Approximate values from a learned model for materials that may not exist

[ML-r2SCAN meta-GGA] Ga₂Ni₄YLa₂ (C2/m, monoclinic): intraband plasma frequency = 3.16 eV
[ML-r2SCAN meta-GGA] SnIr₆La₁₂ (Im3̄, cubic): intraband plasma frequency = 1.81 eV
[ML-r2SCAN meta-GGA] AuAg₄Y₅ (P4/mmm, tetragonal): intraband plasma frequency = 4.79 eV
[ML-r2SCAN meta-GGA] YMg11Al (C2/m): intraband plasma frequency = 4.37 eV
[ML-r2SCAN meta-GGA] WGdB₄ (P6/mmm, hexagonal): intraband plasma frequency = 5.19 eV
[ML-r2SCAN meta-GGA] Pb₅Rh₆Pt₂Ga₂Zn₂ (F4̄3m, cubic): intraband plasma frequency = 4.01 eV
[ML-r2SCAN meta-GGA] Al₂AgLa₂ (P4/mbm, tetragonal): intraband plasma frequency = 2.84 eV
[ML-r2SCAN meta-GGA] Ta₄V₇Nb (P1̄, triclinic): intraband plasma frequency = 3.49 eV
[ML-r2SCAN meta-GGA] BaCaMg2Sn2 (P-3m1): intraband plasma frequency = 1.59 eV
[ML-r2SCAN meta-GGA] Zr2IrPdCu2Mg2 (P-4m2): intraband plasma frequency = 4.14 eV
[ML-r2SCAN meta-GGA] NiYCa (Cmcm, orthorhombic): intraband plasma frequency = 3.30 eV
[ML-r2SCAN meta-GGA] Al₃La₂Ge (P6̄m2, hexagonal): intraband plasma frequency = 3.38 eV
[ML-r2SCAN meta-GGA] PtNi₃ (I4/mmm, tetragonal): intraband plasma frequency = 6.12 eV
[ML-r2SCAN+rVV10] Ca₇Sb₃As₂ (I4/mmm, tetragonal): intraband plasma frequency = 1.76 eV
[ML-r2SCAN meta-GGA] Pt₂PuSi₂ (P4/nmm, tetragonal): intraband plasma frequency = 2.76 eV
[ML-r2SCAN meta-GGA] Pt2VCo5 (Pbam): intraband plasma frequency = 3.68 eV